Within ML-r2SCAN+rVV10, Sc8NbS16N (P3m1) (at 300 K) is found to have a κ_lat without phonon-isotope scattering of 2.62 W/mK.